ML estimates for materials that may not exist

[ML-r²SCAN] cobalt in platinum at 650 K: grain boundary segregation free energy = 0.05 eV
[ML-r²SCAN] Cl in Au at 550 K: grain boundary segregation free energy = -0.54 eV
[ML-r²SCAN] indium in molybdenum at 600 K: grain boundary segregation free energy = -0.93 eV
[ML-r²SCAN] Bi in Ni at 850 K: grain boundary segregation free energy = -1.14 eV
[ML-r²SCAN] Ga in Cu at 900 K: grain boundary segregation free energy = -0.22 eV
[ML-r²SCAN] lithium in rhodium at 850 K: grain boundary segregation free energy = -0.26 eV
[ML-r²SCAN] Sn in hcp Co at 850 K: grain boundary segregation free energy = -0.55 eV
[ML-r²SCAN] Sc in Au at 650 K: grain boundary segregation free energy = -0.15 eV